Within an ML model of the study of a defect (r²SCAN, against HSE06's band edges), hydrogen at an interstitial site in tetragonal Ag6SiO4(SO4) in I41/amd (remark: further charges may be stable) is found to have a defect formation energy E_f (EF at midgap, most favorable chemical potentials) of 1.1 eV. Ce vacancy in Ca2CeThAs4 in P2/m (in the growth that favours it most) was studied in ML-r²SCAN+rVV10 with HSE06 band edges (remark: further charges may be stable), where its midgap formation energy equals 3.2 eV. Ge on Si's site in SiC in F-43m was studied in an ML model of the study of a defect (r²SCAN, against HSE06's band edges) (remark: further charges may be stable), where its defect formation energy E_f (EF at midgap, most favorable chemical potentials) equals 0.7 eV. La on Ba's site in Ba2GeO4 in Fddd (in the growth that favours it most) was studied in ML-r²SCAN with HSE06 band edges (remark: further charges may be stable), where its midgap formation energy equals -0.6 eV. A lanthanum vacancy defect in monoclinic La2ZnPdO6 in P21/c (growth conditions giving the lowest defect formation energy) was studied in ML-r²SCAN with HSE06 band edges (remark: further charges may be stable), where its midgap formation energy equals 3.2 eV. Within ML-r²SCAN with HSE06 band edges, La on Ca's site in Ca3Al2P4 in C2/c (in the growth that favours it most) (remark: further charges may be stable) is found to have a midgap formation energy of 0.3 eV. Arsenic at an interstitial site in monoclinic Cs2SiSe3 in C2/m was studied in an ML model of the study of a defect (r²SCAN+rVV10, against HSE06's band edges) (remark: further charges may be stable), where its defect formation energy E_f (EF at midgap, most favorable chemical potentials) equals 1.6 eV. Within an ML model of the study of a defect (r²SCAN, against HSE06's band edges), a gallium atom occupying a phosphorus lattice site in triclinic Mg2Ge2As3P in P-1 (remark: further charges may be stable) is found to have a defect formation energy E_f (EF at midgap, most favorable chemical potentials) of 2.2 eV. Within an ML model of the study of a defect (r²SCAN+rVV10, against HSE06's band edges), sodium at an interstitial site in triclinic Sb8Se3S9 in P-1 (remark: further charges may be stable) is found to have a defect formation energy E_f (EF at midgap, most favorable chemical potentials) of 0.7 eV. Within an ML model of the study of a defect (r²SCAN+rVV10, against HSE06's band edges), an antimony atom occupying a bismuth lattice site in tetragonal BaMgBiF in P4/nmm (remark: further charges may be stable) is found to have a defect formation energy E_f (EF at midgap, most favorable chemical potentials) of 0.0 eV. An aluminum atom occupying a tin lattice site in tetragonal MgSnAs2 in I-42d (growth conditions giving the lowest defect formation energy) was studied in ML-r²SCAN+rVV10 with HSE06 band edges (remark: further charges may be stable), where its midgap formation energy equals 0.5 eV. Within ML-r²SCAN with HSE06 band edges, an indium atom occupying a germanium lattice site in monoclinic Ge5Si11 in Cm (growth conditions giving the lowest defect formation energy) (remark: further charges may be stable) is found to have a midgap formation energy of 1.0 eV. Al on Zn's site in Zn3In2Se6 in R3 (in the growth that favours it most) was studied in ML-r²SCAN+rVV10 with HSE06 band edges (remark: further charges may be stable), where its midgap formation energy equals -0.1 eV. Within ML-r²SCAN+rVV10 with HSE06 band edges, Er on Y's site in CaYCuTeS2 in Cmcm (in the growth that favours it most) (remark: further charges may be stable) is found to have a midgap formation energy of 0.1 eV. Li on Sr's site in Sr2GaGeP in P21/m (in the growth that favours it most) was studied in ML-r²SCAN+rVV10 with HSE06 band edges (remark: further charges may be stable), where its midgap formation energy equals 1.5 eV. Within an ML model of the study of a defect (r²SCAN, against HSE06's band edges), hydrogen at an interstitial site in orthorhombic KInAs4 in Fdd2 (remark: further charges may be stable) is found to have a defect formation energy E_f (EF at midgap, most favorable chemical potentials) of 1.3 eV. Within ML-r²SCAN with HSE06 band edges, interstitial Li in HgIn2O4 in Fd-3m (in the growth that favours it most) (remark: further charges may be stable) is found to have a midgap formation energy of -0.2 eV. A bromine atom occupying a tellurium lattice site in monoclinic As2Te3 in C2/m (growth conditions giving the lowest defect formation energy) was studied in ML-r²SCAN+rVV10 with HSE06 band edges (remark: further charges may be stable), where its midgap formation energy equals 0.8 eV. Within an ML model of the study of a defect (r²SCAN, against HSE06's band edges), a niobium atom occupying a titanium lattice site in orthorhombic Ga2TiO5 in Cmc21 (remark: further charges may be stable) is found to have a defect formation energy E_f (EF at midgap, most favorable chemical potentials) of -0.2 eV. A barium vacancy defect in monoclinic BaC2 in C2/c (growth conditions giving the lowest defect formation energy) was studied in ML-r²SCAN+rVV10 with HSE06 band edges (remark: further charges may be stable), where its midgap formation energy equals 3.7 eV. Within ML-r²SCAN with HSE06 band edges, antisite nitrogen on the tungsten sublattice in cation-ordered wurtzite Zn3WN4 (growth conditions giving the lowest defect formation energy) (remark: further charges may be stable) is found to have a midgap formation energy of 7.2 eV. A mercury atom occupying a tin lattice site in monoclinic Bi3InSn2Se8 in C2/m (growth conditions giving the lowest defect formation energy) was studied in ML-r²SCAN+rVV10 with HSE06 band edges (remark: further charges may be stable), where its midgap formation energy equals 0.3 eV. Interstitial H in Cs2S2 in Immm was studied in an ML model of the study of a defect (r²SCAN+rVV10, against HSE06's band edges) (remark: further charges may be stable), where its defect formation energy E_f (EF at midgap, most favorable chemical potentials) equals 0.9 eV. Within an ML model of the study of a defect (r²SCAN, against HSE06's band edges), copper at an interstitial site in cubic Mg2C in Fm-3m (remark: further charges may be stable) is found to have a defect formation energy E_f (EF at midgap, most favorable chemical potentials) of 2.8 eV.